# Output of a DFT surrogate for materials that may not exist (not simulated directly)

## SrMg$_{21}$N$_{7}$F$_{25}$ [P$\bar{1}$]
ML-DFT (r2SCAN) results
minimum lattice contribution to the thermal conductivity: 1.79 W m-1 K-1

## IrCuAl$_{2}$ [R3m]
ML-r²SCAN+rVV10 results
remark: probably metallic, and in good metals electrons carry most of the heat
minimum lattice contribution to the thermal conductivity: 1.11 W m-1 K-1

## Er$_{2}$Mn$_{4}$Pt$_{3}$Au [P2/m]
ML-DFT (r2SCAN) results
remark: probably metallic, and in good metals electrons carry most of the heat
minimum lattice contribution to the thermal conductivity: 0.643 W m-1 K-1

## FeCo$_{2}$Rh$_{2}$ [P4/m]
ML-DFT (r2SCAN) results
remark: probably metallic, and in good metals electrons carry most of the heat
minimum lattice contribution to the thermal conductivity: 1.19 W m-1 K-1